Machine-learning estimates, not calculations

estimated r2SCAN+rVV10 predicts that Fm-3m DyH2(110) on P-3m1 MgBe2N2(0001) (remark: this method failed a lab check: work of separation) has a work of separation of 0.95 J/m2. estimated r2SCAN+rVV10 predicts that the NbSe2(0001)/YPt3(100) interface has a work of separation of 1.88 J/m2. estimated r2SCAN+rVV10 predicts that the TmTl(100)/ZrS(001) interface has a work of separation of 2.06 J/m2. estimated r2SCAN+rVV10 predicts that the ZrRu(100)/Co2AlSi2(11-20) interface has a work of separation of 4.19 J/m2. estimated r2SCAN+rVV10 gives the Si(111)/AlF3(10-14) interface a work of separation of 1 J/m2. estimated r2SCAN+rVV10 predicts that the Ta2AlC(0001)/FeSn(0001) interface has a work of separation of 4.78 J/m2. estimated r2SCAN+rVV10 predicts that the YPd3(100)/ScF3(100) interface (remark: this method failed a lab check: work of separation) has a work of separation of 0.98 J/m2. estimated r2SCAN+rVV10 gives the cubic GeTe(110)/Bi2O2Se(103) interface a work of separation of 0.61 J/m2.